Predictions of a model fitted to DFT (not first-principles results):

We ran ML-HSE06 on TlCaAlF6 in Imma and found that its predicted bandgap energy is 6.8 eV.

When Mg(N3)Cl in P21/m is calculated with ML-GW (G₀W₀@r2SCAN), the predicted bandgap energy is 7.7 eV.

We ran ML-evGW0 on WCoSn in F-43m and found that its predicted bandgap energy is 0.3 eV.

When Lu2O(CO3)2 in P42/m is calculated with ML-HSE06, the predicted bandgap energy is 6.2 eV.

When GaGe3N5 in P63/mmc is calculated with ML-HSE06, the predicted bandgap energy is 1.8 eV.

We ran ML-HSE06 on FeCuBi6 in C2/m and found that its predicted bandgap energy is 0.0 eV.

When MgZnS2 in P-4m2 is calculated with ML-HSE06, the predicted bandgap energy is 3.8 eV.

We ran ML-HSE06 on rubidium periodate (RbIO4) in I41/a and found that its predicted bandgap energy is 4.6 eV.

When Cs4Rb2CuSi2O8 in P42/mnm is calculated with ML-HSE06, the predicted bandgap energy is 3.6 eV.

When PdAuTe2 in R3m is calculated with ML-HSE06, the predicted bandgap energy is 0.0 eV.

We ran an ML model of an optimally tuned hybrid with spin-orbit coupling on Li3YS3 in R-3 and found that its predicted bandgap energy is 4.8 eV.

When HfPTe in R3m is calculated with ML-HSE06, the predicted bandgap energy is 0.0 eV.

We ran ML-HSE06 on BaBSi4O3N5 in Amm2 and found that its predicted bandgap energy is 5.6 eV.

When Cs3ScSb2 in Ibam is calculated with ML-HSE06, the predicted bandgap energy is 1.3 eV.

We ran ML-HSE06 on Cs2As3 in Fmmm and found that its predicted bandgap energy is 1.1 eV.

We ran ML-HSE06 on Cs3Ti2Br9 in Cmc21 and found that its predicted bandgap energy is 2.4 eV.

We ran ML-HSEsol on weberite-type Gd3NbO7 in C2221 and found that its predicted bandgap energy is 4.4 eV.

When RbKSnF6 in F-43m is calculated with ML-HSE06, the predicted bandgap energy is 7.9 eV.

When ordered Sc0.5Al0.5N in Pmc21 is calculated with ML-G0W0 with spin-orbit coupling, the predicted bandgap energy is 4.5 eV.

When Ba2OIF in Cmme is calculated with ML-HSE06, the predicted bandgap energy is 4.3 eV.

We ran ML-HSE06 on SrSb2O6 in P63/mcm and found that its predicted bandgap energy is 4.8 eV.

We ran ML-HSE06 on NdMoBO6 in P21/c (remark: 4f levels left out) and found that its predicted bandgap energy is 5.0 eV.

When CuCdGeO4 in P4122 is calculated with ML-HSE06, the predicted bandgap energy is 3.1 eV.

We ran ML-HSE06 on Zr4Ti2SiIrO16 in P21212 and found that its predicted bandgap energy is 1.9 eV.

We ran ML-G0W0 with spin-orbit coupling on CdZnSi2As4 in I-4 and found that its predicted bandgap energy is 1.7 eV.

When K2USnS4 in P2/m is calculated with ML-HSE06, the predicted bandgap energy is 1.9 eV.

We ran ML-HSE06 on rubidium zinc fluoride (RbZnF3) in Cmcm and found that its predicted bandgap energy is 6.6 eV.

We ran ML-HSE06 on BaSr3Ge2Te4S3O in C2/c and found that its predicted bandgap energy is 1.9 eV.

When SrZnFe2Si2Ge2 in Pmmn is calculated with ML-HSE06, the predicted bandgap energy is 0.0 eV.

We ran ML-HSE06 on ordered Ba1.5Ca0.5Si in Pmc21 and found that its predicted bandgap energy is 0.4 eV.

We ran ML-HSE06 on RbSPo in Amm2 and found that its predicted bandgap energy is 0.2 eV.

When SrPbAl4O8 in Imm2 is calculated with ML-HSE06, the predicted bandgap energy is 5.4 eV.